Yb(110)/AgGaS2(101) stack | ML-r2SCAN+rVV10 (remark: this method failed a lab check) | work of separation 2.5 J/m²
melt-quenched amorphous Si0.6Nb0.4O0.88N0.88 | ML-r2SCAN with HSE06's shift (remark: a learned potential made the glass; this method failed a lab check) | estimated Tauc gap 3.2 eV
melt-quenched amorphous Al0.75Ti0.25O0.65N0.65 | ML-r2SCAN+rVV10 (remark: a learned potential made the glass) | density 3.4 g/cm³
Mn-In-Sn compound MnIn2Sn (P4/mmm) | ML-hybrid DFT (HSE06) | estimated band gap 0.0 eV
hafnium titanium silicide Hf4TiSi3 (I4/mcm), (110) surface plane | ML-DFT (r2SCAN) | work function 4.3 eV
bismuth magnesium selenide Bi2MgSe4 (R-3m), Sn_{Bi} center, in the growth that favours it most | ML-r2SCAN+rVV10 with HSE06 band edges (remark: further charges may be stable) | formation energy with Fermi level in mid gap 0.2 eV
NaLi3Pa4O12 (Im-3) | ML-DFT (r2SCAN) | mean electron effective mass 5 electron masses
amorphous Hf96W4 oxide | ML-DFT (r2SCAN) (remark: a learned potential made the glass) | static dielectric constant 19
crystalline Mo3NbN4 in contact with a-HfO2 | ML-DFT (r2SCAN) (remark: a learned potential made the glass; this method failed a lab check) | effective work function 3.9 eV
AlSb/AlAs0.75P0.25 on In0.3125Ga0.6875P(001) | ML-HSE06 + spin-orbit coupling (remark: this method failed a lab check) | electron barrier from the first layer into the second 0.2 eV
a-Ti0.8Si0.2O2/4H-SiC insulator-semiconductor interface | ML-r2SCAN with hybrid band edges (remark: a learned potential made the glass; this method failed a lab check) | electron barrier 0.0 eV
InP(001) contacted by TaNi2Ga | ML-DFT (r2SCAN) | interface energy 0.5 J/m²
yttrium fluoride YF3 (Pnma), Mg_{i} center, in the growth that favours it most | ML-r2SCAN with HSE06 band edges (remark: further charges may be stable) | formation energy with Fermi level in mid gap -1.4 eV
yttrium bismuth aluminum oxide YBiAl2O6 (R3), (10-11) surface plane | ML-DFT (r2SCAN) | surface energy 1.4 J/m²
diamond(110) contacted by NbB | ML-DFT (r2SCAN) | interface energy 4.5 J/m²
zinc beryllium selenide ZnBe3Se4 (P-43m), Se_{Zn} center, in the growth that favours it most | ML-r2SCAN with HSE06 band edges (remark: further charges may be stable) | formation energy with Fermi level in mid gap 2.5 eV
Ce1 F1 O1 (Pmn2_1) | ML-r2SCAN+U | bulk modulus 108 GPa
C15H16N2OS (P2_1) | ML-r2SCAN+rVV10 | formation energy -0.1 eV per atom
B2 Fe1 N2 Ru1 Y2 (P-4m2) | ML-DFT (r2SCAN) | bulk modulus 196 GPa
amorphous As62La38 oxynitride with 10% N | ML-DFT (r2SCAN) (remark: a learned potential made the glass) | formation energy -2.4 eV/atom
NiRhCu3 (Cc), (010) surface | ML-DFT (r2SCAN) | work function 4.8 eV
crystalline TaZr on amorphous ZrO2 | ML-DFT (r2SCAN) (remark: a learned potential made the glass; this method failed a lab check) | effective work function 3.7 eV
melt-quenched amorphous Si0.52Zr0.26Y0.16Nb0.06O1.671N0.186 | ML-r2SCAN+rVV10 (remark: a learned potential made the glass) | Young's modulus 98 GPa
melt-quenched amorphous 53Al2O3-17.9Na2O-29.1SiO2 (mol%) | ML-DFT (r2SCAN) (remark: a learned potential made the glass) | static dielectric constant 7.1
Co-Ag-Os compound CoAg3Os4 (P-3m1), (10-11) surface plane | ML-DFT (r2SCAN) | work function 4.6 eV
B4 La1 Mn1 (Cm) | ML-r2SCAN+rVV10 | shear modulus 137 GPa
BaPt on amorphous ZrO2 | ML-DFT (r2SCAN) (remark: a learned potential made the glass; this method failed a lab check) | effective work function 3.6 eV
β-Al0.75In0.25GaO3/β-Al0.5In0.25Ga1.25O3 on β-Al0.25In0.25Ga1.5O3(010) | an ML model of a dielectric-dependent hybrid + spin-orbit coupling (remark: this method failed a lab check) | electron barrier from the first layer into the second -0.3 eV
Hf2TeS6 (C2/m), at 300 K | ML-r2SCAN+rVV10 | isotopically pure lattice thermal conductivity 4 W/(m K)
In0.1875Al0.0625Ga0.75As/Ga0.0625Al0.9375As heterojunction, pseudomorphic on GaAs(110) | ML-HSE06 + spin-orbit coupling (remark: this method failed a lab check) | electron barrier from the first layer into the second 0.2 eV
I1 Rh1 S1 (R3m) | ML-HSE06+D3 | electronic permittivity 10
Mg3La on Si(001) | ML-r2SCAN with HSE06 band edges (remark: this method failed a lab check) | electron barrier 0.2 eV